Neural-network predictions for possibly hypothetical materials

amorphous SiO₂/HfO₂ stack with an oxide layer whose cations are 50% beryllium and 50% magnesium | ML-r²SCAN (remark: a learned potential made the glass; this method failed a lab check; the HfO2 is largely crystalline) | ΔVth -0.15 V
tetragonal Li₃AuO₂(211) surface [P4₂/mnm, No. 136], from the bulk band edges | ML-HSE | VBM depth below vacuum 5.1 eV
orthorhombic ZnGa₄O₇ [Pmn2₁, No. 31], T/K = 300 | ML-r²SCAN | lattice contribution to thermal conductivity in the isotopically pure limit 6 W m-1 K-1
trigonal Ga₂S₃ [P-31m, No. 162], Ga(S) | ML-r2SCAN+rVV10 with HSE06 band edges (remark: further charges may be stable) | (+1/0) CTL above the VBM 1.6 eV
amorphous Ta2O5–ZnO–In2O3–HfO2 (44.4 mol% Ta2O5, 37.6 mol% ZnO, 6 mol% In2O3, 12 mol% HfO2) | ML-r2SCAN+rVV10 (remark: a learned potential made the glass) | energy of formation -2.8 eV per atom
triclinic Ca₄Y₂Ni₁₂As₉Au₃ [P1, No. 1] | ML-r²SCAN | resistivity ρ at 300 K 74 μΩ cm
trigonal PdTe₂(0001)/orthorhombic Nd₂S₃(101), fit 2 | ML-r2SCAN+rVV10 with HSE06 band edges (remark: this method failed a lab check; 4f levels left out) | electron barrier height 0.5 eV
GaSb/ZnₓCd₁₋ₓTe (x = 0.8125) grown on InAs(001) | ML-HSE06 with spin–orbit coupling (remark: this method failed a lab check) | valence band step from Zn₀.₈₁₂₅Cd₀.₁₈₇₅Te to GaSb 0.7 eV
WPt electrode on a-Al₂O₃, with 2 O/nm² at the interface | ML-r²SCAN (remark: a learned potential made the glass; this method failed a lab check) | effective metal work function 4.8 eV
orthorhombic SrLiCaAgBi₂ [Pban, No. 50] | ML-r2SCAN+rVV10 | me* 0.4 m₀
tetragonal Sr₄PbAs₂(001) surface [I-42d, No. 122] | ML-r2SCAN+rVV10 | surface formation energy 0.7 J m⁻²
Ba0.5Ca0.5Hf0.25Sn0.75O3/CaZrO3 on PbTiO3(001) | an ML model of a dielectric-dependent hybrid with spin–orbit coupling (remark: this method failed a lab check) | valence band step from CaZrO₃ to Ba₀.₅Ca₀.₅Hf₀.₂₅Sn₀.₇₅O₃ -0.3 eV